Estimates from a network trained on simulations for possibly hypothetical materials (not first-principles results).

[ML-r²SCAN+U] Ra2CrSbO6 in Fm-3m, at 300 K: frequency ω at which the normalized cumulative κL reaches 50% = 60.8 1/cm
[ML-r2SCAN] tetragonal YHC in No. 131: interband contribution to ε2 at 1.25 eV = 9.8
[ML-r2SCAN] monoclinic Y2CoSi2 (yttrium cobalt silicide) in No. 12: lowest plasma frequency ωp = 1.52 eV
[ML-r²SCAN+rVV10 and r²SCAN] rhombohedral ordered MgTe0.75S0.25 in No. 160: maximum shear piezoelectric coefficient d = 9.6 pC/N
[ML-r²SCAN + spin-orbit coupling] triclinic C13H14Cl6O3 in No. 2: conduction-electron spin splitting = 0.0 meV
[ML-r²SCAN+rVV10] cubic GaAs (111)B/cubic Bi12SiO20 (100) stack, coincidence cell 2: shortest distance across the interface = 1.83 angstrom
[ML-r²SCAN+rVV10] monoclinic UBr3F in No. 12: cohesive energy of the solid = 4.43 eV per atom
[ML-r2SCAN] orthorhombic Zr6CoNi5 intermetallic in No. 65: B = 139 GPa